Approximate values from a learned model for materials that may not exist (not simulated directly).

At the ML model of a dielectric-dependent hybrid + SOC level, Ba₀.₅Sr₀.₅Hf₀.₂₅Sn₀.₇₅O₃/SrTi₀.₂₅Zr₀.₇₅O₃ (substrate: PbHf₀.₇₅Ti₀.₂₅O₃(001)) (remark: this method failed a lab check) shows a conduction band lineup (SrZr₀.₇₅Ti₀.₂₅O₃ measured from Ba₀.₅Sr₀.₅Hf₀.₂₅Sn₀.₇₅O₃) of 0.04 eV. At the ML model of a dielectric-dependent hybrid + SOC level, SrGeO₃/KTaO₃ (substrate: Sr₀.₅Pb₀.₅ZrO₃(001)) (remark: this method failed a lab check) shows a conduction band lineup (KTaO₃ measured from SrGeO₃) of 1.32 eV. According to an ML model of a dielectric-dependent hybrid + SOC, LaInO₃/BaTi₀.₇₅Zr₀.₂₅O₃ (substrate: GdScO₃(001)) (remark: this method failed a lab check) has a conduction band lineup (BaZr₀.₂₅Ti₀.₇₅O₃ measured from LaInO₃) of -1.75 eV. At the ML model of a dielectric-dependent hybrid + SOC level, β-Al₀.₂₅In₀.₂₅Ga₁.₅O₃/β-Ga₁.₂₅Al₀.₇₅O₃ (substrate: β-Al₁.₂₅In₀.₅Ga₀.₂₅O₃(010)) (remark: this method failed a lab check) shows a conduction band lineup (β-Al₀.₇₅Ga₁.₂₅O₃ measured from β-Al₀.₂₅In₀.₂₅Ga₁.₅O₃) of 0.76 eV. At the ML model of a dielectric-dependent hybrid + SOC level, β-In₀.₅Al₁.₅O₃/β-Al₀.₂₅In₀.₂₅Ga₁.₅O₃ (substrate: β-Ga₂O₃(010)) (remark: this method failed a lab check) shows a conduction band lineup (β-Al₀.₂₅In₀.₂₅Ga₁.₅O₃ measured from β-Al₁.₅In₀.₅O₃) of -0.82 eV. At the ML model of a dielectric-dependent hybrid + SOC level, Sr₀.₅Ba₀.₅TiO₃/SrZrO₃ (substrate: LaAl₀.₅Y₀.₅O₃(001)) (remark: this method failed a lab check) shows a conduction band lineup (SrZrO₃ measured from Ba₀.₅Sr₀.₅TiO₃) of 1.84 eV. According to an ML model of a dielectric-dependent hybrid + SOC, β-AlGaO₃/β-Ga₀.₅Al₁.₅O₃ (substrate: β-Al₁.₂₅In₀.₂₅Ga₀.₅O₃(001)) (remark: this method failed a lab check) has a conduction band lineup (β-Al₁.₅Ga₀.₅O₃ measured from β-AlGaO₃) of 0.38 eV. At the ML model of a dielectric-dependent hybrid + SOC level, PbHfO₃/BiScO₃ (substrate: LaAl₀.₂₅Y₀.₇₅O₃(001)) (remark: this method failed a lab check) shows a conduction band lineup (BiScO₃ measured from PbHfO₃) of 0.06 eV. According to an ML model of a dielectric-dependent hybrid + SOC, β-Ga₀.₅Al₁.₅O₃/β-Ga₀.₇₅Al₁.₂₅O₃ (substrate: β-Ga₂O₃(2̄01)) (remark: this method failed a lab check) has a conduction band lineup (β-Al₁.₂₅Ga₀.₇₅O₃ measured from β-Al₁.₅Ga₀.₅O₃) of -0.18 eV. At the ML model of a dielectric-dependent hybrid + SOC level, KTaO₃/CaTi₀.₅Hf₀.₅O₃ (substrate: CaZr₀.₇₅Ti₀.₂₅O₃(001)) (remark: this method failed a lab check) shows a conduction band lineup (CaHf₀.₅Ti₀.₅O₃ measured from KTaO₃) of 0.98 eV. At the ML model of a dielectric-dependent hybrid + SOC level, β-In₀.₂₅Al₀.₇₅GaO₃/β-Al₀.₇₅In₀.₅Ga₀.₇₅O₃ (substrate: β-AlGaO₃(010)) (remark: this method failed a lab check) shows a conduction band lineup (β-Al₀.₇₅In₀.₅Ga₀.₇₅O₃ measured from β-Al₀.₇₅In₀.₂₅GaO₃) of -0.64 eV. According to an ML model of a dielectric-dependent hybrid + SOC, SrHf₀.₇₅Zr₀.₂₅O₃/AgNb₀.₇₅Ta₀.₂₅O₃ (substrate: GdScO₃(001)) (remark: this method failed a lab check) has a conduction band lineup (AgTa₀.₂₅Nb₀.₇₅O₃ measured from SrZr₀.₂₅Hf₀.₇₅O₃) of -2.64 eV. According to an ML model of a dielectric-dependent hybrid + SOC, BaTi₀.₅Hf₀.₅O₃/BiInO₃ (substrate: BaTiO₃(001)) (remark: this method failed a lab check) has a conduction band lineup (BiInO₃ measured from BaHf₀.₅Ti₀.₅O₃) of 0.18 eV. At the ML model of a dielectric-dependent hybrid + SOC level, BiY₀.₂₅Al₀.₇₅O₃/Sr₀.₅Ba₀.₅TiO₃ (substrate: LaScO₃(001)) (remark: this method failed a lab check) shows a conduction band lineup (Ba₀.₅Sr₀.₅TiO₃ measured from BiAl₀.₇₅Y₀.₂₅O₃) of -0.22 eV. According to an ML model of a dielectric-dependent hybrid + SOC, β-Al1.5In0.5O3/β-Al1.25In0.25Ga0.5O3 on β-Ga2O3(001) (remark: this method failed a lab check) has a conduction band lineup (β-Al₁.₂₅In₀.₂₅Ga₀.₅O₃ measured from β-Al₁.₅In₀.₅O₃) of -0.15 eV. At the ML model of a dielectric-dependent hybrid + SOC level, β-Al1.5Ga0.5O3/β-AlGaO3 on β-Al0.5In0.5GaO3(001) (remark: this method failed a lab check) shows a conduction band lineup (β-AlGaO₃ measured from β-Al₁.₅Ga₀.₅O₃) of -0.36 eV. At the ML model of a dielectric-dependent hybrid + SOC level, Pb₀.₅Ba₀.₅ZrO₃/AgTaO₃ (substrate: KTaO₃(001)) (remark: this method failed a lab check) shows a conduction band lineup (AgTaO₃ measured from Ba₀.₅Pb₀.₅ZrO₃) of -0.86 eV. At the ML model of a dielectric-dependent hybrid + SOC level, β-Ga2O3/β-Al0.25In0.5Ga1.25O3 on β-Al0.75Ga1.25O3(−201) (remark: this method failed a lab check) shows a conduction band lineup (β-Al₀.₂₅In₀.₅Ga₁.₂₅O₃ measured from β-Ga₂O₃) of -0.12 eV. According to an ML model of a dielectric-dependent hybrid + SOC, Ag₀.₅K₀.₅NbO₃/SrSnO₃ (substrate: CaHf₀.₇₅Ti₀.₂₅O₃(001)) (remark: this method failed a lab check) has a conduction band lineup (SrSnO₃ measured from K₀.₅Ag₀.₅NbO₃) of 0.88 eV. According to an ML model of a dielectric-dependent hybrid + SOC, Na₀.₅K₀.₅TaO₃/La₀.₅Bi₀.₅Al₀.₂₅Sc₀.₇₅O₃ (substrate: Sr₀.₅Pb₀.₅Zr₀.₂₅Sn₀.₇₅O₃(001)) (remark: this method failed a lab check) has a conduction band lineup (La₀.₅Bi₀.₅Al₀.₂₅Sc₀.₇₅O₃ measured from K₀.₅Na₀.₅TaO₃) of 0.73 eV. According to an ML model of a dielectric-dependent hybrid + SOC, PbHfO₃/AgSbO₃ (substrate: BaHf₀.₇₅Ti₀.₂₅O₃(001)) (remark: this method failed a lab check) has a conduction band lineup (AgSbO₃ measured from PbHfO₃) of -2.55 eV. According to an ML model of a dielectric-dependent hybrid + SOC, BaZr0.5Ti0.5O3/BiInO3 on Ba0.5Sr0.5TiO3(001) (remark: this method failed a lab check) has a conduction band lineup (BiInO₃ measured from BaZr₀.₅Ti₀.₅O₃) of 0.34 eV. According to an ML model of a dielectric-dependent hybrid + SOC, Ag₀.₅Na₀.₅TaO₃/LaSc₀.₅Al₀.₅O₃ (substrate: BaGeO₃(001)) (remark: this method failed a lab check) has a conduction band lineup (LaAl₀.₅Sc₀.₅O₃ measured from Na₀.₅Ag₀.₅TaO₃) of 2.28 eV. At the ML model of a dielectric-dependent hybrid + SOC level, β-Al₁.₂₅In₀.₅Ga₀.₂₅O₃/β-Ga₀.₇₅Al₁.₂₅O₃ (substrate: β-Al₀.₂₅Ga₁.₇₅O₃(010)) (remark: this method failed a lab check) shows a conduction band lineup (β-Al₁.₂₅Ga₀.₇₅O₃ measured from β-Al₁.₂₅In₀.₅Ga₀.₂₅O₃) of 0.95 eV. At the ML model of a dielectric-dependent hybrid + SOC level, β-Al₀.₅In₀.₂₅Ga₁.₂₅O₃/β-Al₁.₅In₀.₂₅Ga₀.₂₅O₃ (substrate: β-Ga₂O₃(010)) (remark: this method failed a lab check) shows a conduction band lineup (β-Al₁.₅In₀.₂₅Ga₀.₂₅O₃ measured from β-Al₀.₅In₀.₂₅Ga₁.₂₅O₃) of 0.74 eV. According to an ML model of a dielectric-dependent hybrid + SOC, LaScO₃/SrSnO₃ (substrate: BaHf₀.₂₅Ti₀.₇₅O₃(001)) (remark: this method failed a lab check) has a conduction band lineup (SrSnO₃ measured from LaScO₃) of -2.57 eV. According to an ML model of a dielectric-dependent hybrid + SOC, Ba0.5Pb0.5Hf0.25Ti0.75O3/Ba0.5Pb0.5TiO3 on SrHf0.5Sn0.5O3(001) (remark: this method failed a lab check) has a conduction band lineup (Ba₀.₅Pb₀.₅TiO₃ measured from Ba₀.₅Pb₀.₅Hf₀.₂₅Ti₀.₇₅O₃) of -0.02 eV. According to an ML model of a dielectric-dependent hybrid + SOC, β-Al0.5Ga1.5O3/β-In0.5Ga1.5O3 on β-Ga2O3(001) (remark: this method failed a lab check) has a conduction band lineup (β-In₀.₅Ga₁.₅O₃ measured from β-Al₀.₅Ga₁.₅O₃) of -0.72 eV. At the ML model of a dielectric-dependent hybrid + SOC level, SrHfO3/Ca0.5Pb0.5Sn0.5Ti0.5O3 on Ba0.5Sr0.5Zr0.75Ti0.25O3(001) (remark: this method failed a lab check) shows a conduction band lineup (Ca₀.₅Pb₀.₅Sn₀.₅Ti₀.₅O₃ measured from SrHfO₃) of -1.63 eV. At the ML model of a dielectric-dependent hybrid + SOC level, Ba₀.₅Sr₀.₅Sn₀.₂₅Ti₀.₇₅O₃/NaSbO₃ (substrate: NdGaO₃(001)) (remark: this method failed a lab check) shows a conduction band lineup (NaSbO₃ measured from Ba₀.₅Sr₀.₅Sn₀.₂₅Ti₀.₇₅O₃) of -1.05 eV. According to an ML model of a dielectric-dependent hybrid + SOC, SrSnO₃/LaGa₀.₅Al₀.₅O₃ (substrate: SrTiO₃(001)) (remark: this method failed a lab check) has a conduction band lineup (LaAl₀.₅Ga₀.₅O₃ measured from SrSnO₃) of 1.65 eV. At the ML model of a dielectric-dependent hybrid + SOC level, β-Al₁.₂₅In₀.₂₅Ga₀.₅O₃/β-Ga₁.₂₅Al₀.₇₅O₃ (substrate: β-Al₀.₂₅Ga₁.₇₅O₃(001)) (remark: this method failed a lab check) shows a conduction band lineup (β-Al₀.₇₅Ga₁.₂₅O₃ measured from β-Al₁.₂₅In₀.₂₅Ga₀.₅O₃) of -0.01 eV.